Machine-learning estimates, not calculations

Q: What does ML-estimated HSE06 give for the Cu–Ta complex (Cuᵢ–Ta_Hf) in monoclinic HfO₂ (remark: shallow levels aren't counted)?
A: The (0/-1) charge transition level below the CBM is 0.85 eV.